At the ML-HSE06 with spin-orbit coupling where it matters, averaged at 300 K, over all directions level, AgInAl4Se8 [Cmcm, no. 63] shows an average effective mass of holes with the HSE06 hybrid functional of 1.29 mₑ. At the ML-DFT (r2SCAN) level, La6Se2SO18 [P1, no. 1] shows an effective hole mass of 7.5 mₑ. According to ML-DFT (r2SCAN), CaSc2Te4 [P2/m, no. 10] has an effective hole mass of 0.37 mₑ. According to ML-DFT (r2SCAN), BaEr3Ag5S8 [I4cm, no. 108] has an effective hole mass of 0.80 mₑ. According to ML-r2SCAN+rVV10, ordered CdBr1.5Cl0.5 [Pm, no. 6] has an effective hole mass of 1.72 mₑ. At the ML-DFT (r2SCAN) level, Y2Si(AsO4)2(As2O7) [P2_12_12, no. 18] shows an effective hole mass of 11.2 mₑ. At the ML-DFT (r2SCAN) level, Na3CuH4 [Cmcm] shows an effective hole mass of 1.37 mₑ. At the ML model of a calculation of effective masses (r2SCAN on HSE06's structure, without spin-orbit coupling) level, Ca3Al4O9 [C2/c] shows an average effective mass of holes of 7.0 mₑ.